Estimates from a network trained on simulations (not calculations).

lanthanum metal (P63/mmc, hexagonal), dilute solid solution of palladium / ML-DFT-r2SCAN / solution energy relative to the elemental solute -0.8 eV
amorphous AlSiLaOx (Al:Si:La = 76:14:10) / ML-r2SCAN+rVV10 (remark: a learned potential made the glass) / dens. 3.5 g/cm3
CrTmSO6 (P-31c, trigonal) / ML-r2SCAN+U (remark: without LO-TO splitting) / highest phonon wavenumber at q = 0 (without LO–TO splitting) 893 cm⁻¹
Cr(VO)2(PO4)2 (P21/c) / ML-DFT-HSE06 / high-frequency dielectric constant 3.7
In2MgBa8 (C2/m, monoclinic) / ML-DFT-r2SCAN / K0 13 GPa
ZnCd2Cu3 (R-3m, rhombohedral), (10-11) surface / ML-DFT-r2SCAN / vacuum work function 4.1 eV
1L-SnS in contact with RhTe2 / ML-r2SCAN+rVV10 with HSE06 band edges (remark: this method failed a lab check) / φBn 1.5 eV
crystalline WZrC2 in contact with a-Al2O3 / ML-DFT-r2SCAN (remark: a learned potential made the glass) / unrelaxed work of separation 1.4 J/m^2
BiCu6TiO8 (R3, rhombohedral) / ML-r2SCANh (remark: without LO-TO splitting) / highest phonon wavenumber at q = 0 (without LO–TO splitting) 695 cm⁻¹
amorphous Si95Mg5 oxynitride with 5% N / ML-r2SCAN+rVV10 (remark: a learned potential made the glass) / per-atom formation energy -2.8 eV/atom
ZrRuSi on Cd2SeTe(110) / ML-r2SCAN with HSE06 band edges (remark: this method failed a lab check) / φBn -0.2 eV
1L-phosphorene in contact with RhTe2 / ML-r2SCAN+rVV10 with HSE06 band edges (remark: this method failed a lab check) / φBn 1.1 eV
amorphous SiBCaOx (Si:B:Ca = 63:24:13) / ML-r2SCAN+rVV10 (remark: a learned potential made the glass) / elastic modulus (E) 55 GPa
CrMo5V2 (Pbam, orthorhombic) / ML-DFT-r2SCAN / formation energy from the elements 0.0 eV/atom
Th2RbCsSe5 (Cmcm, orthorhombic) / ML-DFT-HSE06 / estimated band gap 2.4 eV
Cd2CuO3 (Cmcm, orthorhombic) / ML-DFT-r2SCAN / κL (avg., isotopically pure, 300 K, r2SCAN-BTE) 9 W/mK